Estimated by a model fitted to DFT

crystal, space group, system, theory, result
beta-Ga2O3, No. 12, Y–C complex (YGa–CO), ML-HSE06, binding energy (positive if they attract) (C_O(+4) + Y_Ga(0) → C_O–Y_Ga(+4)) -0.44 eV
AlN, -, Li–Fe complex (LiAl–FeAl), estimated HSE06, binding energy (positive if they attract) (Fe_Al(0) + Li_Al(-2) → Fe_Al–Li_Al(-2)) 0.23 eV
4H-SiC, P63mc, B on Si's site next to interstitial Cr, surrogate HSE06, binding energy (positive if they attract) (between neutral defects) 3.74 eV
α-Al2O3, R-3c, Ga on Al's site next to interstitial Fe, estimated HSE06, binding energy (positive if they attract) (Ga_Al(0) + Fe_i(0) → Ga_Al–Fe_i(0)) 0.27 eV
diamond cubic Si, Fd-3m, interstitial Li next to interstitial Li, estimated HSE06, binding energy (positive if they attract) (between neutral defects) -0.03 eV
monoclinic HfO2, P21/c, B on Hf's site next to In on Hf's site, ML-estimated HSE06, binding energy (positive if they attract) (between neutral defects) 1.3 eV
GaN, -, Zn–Hf complex (ZnGa–HfGa), ML-predicted HSE06, binding energy (positive if they attract) (Hf_Ga(+1) + Zn_Ga(-1) → Hf_Ga–Zn_Ga(0)) 0.57 eV
sinoite (Si2N2O), -, Na–Se complex (Na_{i}–Se_{N}), ML-estimated HSE06, binding energy (positive if they attract) (Se_N(+1) + Na_i(+1) → Se_N–Na_i(+2)) -0.65 eV